formula, functional, remark, n-type SBH [eV]
zirconium nitride (100)/1L-BiOCl contact, ML-r²SCAN+rVV10 with HSE06 band edges, this method failed a lab check, -0.75
zinc (10-10)/1L-GaS contact, ML-r²SCAN+rVV10 with HSE06 band edges, this method failed a lab check, 0.74
thallium (10-10)/1L-ZrNCl contact, ML-r²SCAN+rVV10 with HSE06 band edges, this method failed a lab check, 0.13
monolayer phosphorene on Pt(110), ML-r²SCAN+rVV10 with HSE06 band edges, this method failed a lab check, 0.42